Estimates, from a fitted model

Each compound, then its ML-estimated highest zone-centre phonon frequency [wavenumbers]
Pb₀.₉₄₆₂Pd₀.₀₄₉₈S₀.₉₆₆I₀.₀₃₈: 206
ZnSnWO6: 870
Cu2MnCaS4: 380
cubic Ba₂FeH₆ (Fm3̄m): 1622
CdRh₂S₄: 382
arsenic monoxide (AsO): 715
K₂CuBr₄: 248
LaAl₃(BiO₃)₄: 788